Estimated by a model fitted to DFT

Compound & Theory & Remark & Result \\
\hline
Ti$_5$Si$_4$(001) [P4$_1$2$_1$2]/AgScO$_2$(01$\bar{1}$2) [R$\bar{3}$m] junction & surrogate r2SCAN+rVV10 & this method failed a lab check: work of separation & work of interfacial separation 2.3 J/m2 \\
TiGe$_2$(111) [Fddd]/C(111) [Fd$\bar{3}$m] junction & surrogate r2SCAN+rVV10 & this method failed a lab check: work of separation & work of interfacial separation 4.3 J/m2 \\
TiAl(001) [P4/mmm]/NdPt$_2$(100) [Fd$\bar{3}$m] junction & surrogate r2SCAN+rVV10 & - & work of interfacial separation 4.4 J/m2 \\
KCl(100) [Fm$\bar{3}$m]/CsS(011) [Immm] junction & surrogate r2SCAN+rVV10 & - & work of interfacial separation 0.2 J/m2 \\
Co$_2$Al$_9$(101) [P2$_1$/c]/Rb$_2$Te(111) [Fm$\bar{3}$m] junction & surrogate r2SCAN+rVV10 & this method failed a lab check: work of separation & work of interfacial separation 0.6 J/m2 \\
RbH(100) [Fm$\bar{3}$m]/AcOCl(001) [P4/nmm] junction & surrogate r2SCAN+rVV10 & - & work of interfacial separation 0.2 J/m2 \\
YCu$_5$(10$\bar{1}$0) [P6/mmm]/MoP$_2$(010) [Cmc2$_1$] junction & surrogate r2SCAN+rVV10 & - & work of interfacial separation 2.8 J/m2 \\
MoN(10$\bar{1}$0) [P6$_3$mc]/Cu$_2$GeTe$_3$(010) [Imm2] junction & surrogate r2SCAN+rVV10 & - & work of interfacial separation 1.1 J/m2 \\
Cr$_2$AlC(0001) [P6$_3$/mmc]/YB$_6$(111) [Pm$\bar{3}$m] junction & surrogate r2SCAN+rVV10 & - & work of interfacial separation 4.5 J/m2 \\
P63/mmc Ti(10-11) on Fd-3m LaNi2(110) & surrogate r2SCAN+rVV10 & - & work of interfacial separation 3.6 J/m2 \\
Ag$_2$BaGeS$_4$(110) [I$\bar{4}$2m]/NaLuS$_2$(10$\bar{1}$4) [R$\bar{3}$m] junction & surrogate r2SCAN+rVV10 & - & work of interfacial separation 0.6 J/m2 \\
Pm-3m LaZn(100) on P21/m ZrS3(001) & surrogate r2SCAN+rVV10 & this method failed a lab check: work of separation & work of interfacial separation 2.4 J/m2 \\
BaPd(010) [Cmcm]/Ta$_2$N(11$\bar{2}$$\bar{1}$) [P$\bar{3}$1m] junction & surrogate r2SCAN+rVV10 & - & work of interfacial separation 1.4 J/m2 \\
La(001)/RhSi(001) (FeSi structure) interface & surrogate r2SCAN+rVV10 & this method has passed no lab check, and failed one on pairs that react & work of separation (WoS) 2.9 J/m2 \\
La$_2$BiO$_2$(101) [I4/mmm]/SnO$_2$(100) [P4$_2$/mnm] junction & surrogate r2SCAN+rVV10 & this method failed a lab check: work of separation & work of interfacial separation 1.5 J/m2 \\
Be(10$\bar{1}$1) [P6$_3$/mmc]/ScSe(100) [Fm$\bar{3}$m] junction & surrogate r2SCAN+rVV10 & - & work of interfacial separation 1.5 J/m2 \\